According to ML-DFT-r2SCAN, a La$_{2}$Pt$_{6}$P$_{5}$(001) slab (I4/mmm) has an electron work function of 4.57 eV.
At the ML-r2SCAN+rVV10 level, a RhPdGa$_{2}$(10-2) slab (P2$_{1}$) shows an electron work function of 4.77 eV.
At the ML-DFT-r2SCAN level, a Sc$_{2}$NbPt$_{9}$(112) slab (P4/mmm) shows an electron work function of 4.99 eV.
According to ML-DFT-r2SCAN, a Zr$_{2}$AlGe(102) slab (Amm2) has an electron work function of 4.19 eV.
At the ML-r2SCAN+rVV10 level, a Sc$_{5}$Ti$_{3}$N$_{8}$(01-12) slab (R-3m) shows an electron work function of 2.56 eV.
At the ML-DFT-r2SCAN level, the (21-30) surface of Mg2CoRh3 (P63/mmc) shows an electron work function of 4.10 eV.
At the ML-DFT-PBEsol level, a Nb$_{6}$C$_{5}$(40-3) slab (C2/m) shows an electron work function of 3.77 eV.
At the ML-DFT-r2SCAN level, a Mg$_{2}$Zn$_{4}$Ni$_{3}$Rh$_{9}$(011) slab (Pm) shows an electron work function of 4.36 eV.
According to ML-DFT-r2SCAN, a Pd$_{3}$Pt$_{3}$Sn$_{2}$(010) slab (Pmmm) has an electron work function of 4.63 eV.
According to ML-DFT-r2SCAN, a BaPd$_{2}$B$_{2}$(001) slab (I4/mmm) has an electron work function of 1.64 eV.
At the ML-DFT-PBEsol level, a Sc$_{5}$CuBi$_{3}$(11-20) slab (P6$_{3}$/mcm) shows an electron work function of 3.80 eV.
At the ML-DFT-r2SCAN level, the (210) surface of Nb3Ni3C (Fd-3m) shows an electron work function of 3.97 eV.
According to ML-DFT-r2SCAN, an YSc$_{3}$TaMn$_{9}$Ir(11-20) slab (R3m) has an electron work function of 3.64 eV.
According to ML-r2SCAN+rVV10, a CsW$_{2}$FeTe$_{3}$(10-2) slab (P2$_{1}$/m) has an electron work function of 3.13 eV.
At the ML-DFT-r2SCAN level, a TmCAl(21-31) slab (R3m) shows an electron work function of 3.39 eV.
According to ML-DFT-r2SCAN, the (0001) surface of Ba4Mg8Sc3Al (P-3m1) has an electron work function of 2.24 eV.
According to ML-DFT-r2SCAN, the (10-10) surface of Sr2Au2SbP (P-6m2) has an electron work function of 3.29 eV.
At the ML-DFT-r2SCAN level, an Y$_{5}$Au$_{4}$Al(110) slab (P4/mmm) shows an electron work function of 3.38 eV.
According to ML-r2SCAN+rVV10, a LaPtGe$_{2}$(031) slab (Pnma) has an electron work function of 3.78 eV.
According to ML-r2SCAN+rVV10, a Cu$_{2}$MnAlTe$_{4}$(100) slab (I-42m) has an electron work function of 5.39 eV.
According to ML-DFT-r2SCAN, a Ni$_{6}$Pd$_{8}$In(001) slab (Fmmm) has an electron work function of 4.62 eV.
At the ML-DFT-r2SCAN level, a Zr$_{5}$Rh$_{4}$Ga(100) slab (P4/m) shows an electron work function of 3.87 eV.
According to ML-DFT-r2SCAN, a ZrAl$_{14}$Zn$_{7}$Cu$_{14}$(001) slab (I4/mmm) has an electron work function of 4.37 eV.
According to ML-DFT-r2SCAN, the (10-11) surface of GaSn2Y3 (P-62m) has an electron work function of 3.52 eV.
According to ML-DFT-r2SCAN, the (001) surface of FeRu2Cu (P4/mmm) has an electron work function of 4.44 eV.
At the ML-DFT-r2SCAN level, a KNiUS$_{3}$(010) slab (Cmcm) shows an electron work function of 2.03 eV.
According to ML-DFT-r2SCAN, the (301) surface of U3SiNiB2F2 (Pnma) has an electron work function of 3.11 eV.
According to ML-DFT-r2SCAN, the (130) surface of LaCu3Zn2 (Cmcm) has an electron work function of 3.52 eV.
According to ML-DFT-r2SCAN, a Li$_{2}$Ti$_{6}$Zn(116) slab (I4/mmm) has an electron work function of 3.66 eV.
According to ML-DFT-r2SCAN, the (112) surface of Hf2CoSi4 (Cmcm) has an electron work function of 4.37 eV.
At the ML-DFT-r2SCAN level, an Y$_{3}$Hf$_{11}$Al$_{6}$Ga$_{12}$(103) slab (P4mm) shows an electron work function of 4.04 eV.
At the ML-DFT-r2SCAN level, an Y$_{2}$GeAs$_{3}$(10-13) slab (P-3m1) shows an electron work function of 4.25 eV.